Properties predicted by machine learning for real and hypothetical materials (not first-principles results)

We ran ML-HSE06 + spin-orbit coupling on the interface of Ge0.5625Si0.4375 with Ga0.5625In0.4375As grown on GaAs(001) and found that its predicted bandgap of In0.4375Ga0.5625As is 0.79 eV.
We ran ML-HSE06 + spin-orbit coupling on the interface of Ga0.375Al0.625As with Si0.46875Ge0.40625Sn0.125 grown on GaAs0.1875P0.8125(001) and found that its predicted bandgap of Si0.46875Ge0.40625Sn0.125 is 0.597 eV.